At the ML-HSE06 on a learned potential's paths level, Mgᵢ diffusion in ordered MgTe₀.₁₂₅Se₀.₈₇₅ (F-43m) (ion charge: 2, path: the easiest) shows an activation energy for migration of 0.92 eV. At the ML-r2SCAN meta-GGA level, WAlB4 (Cmmm) shows a formation energy of -0.13 eV atom⁻¹.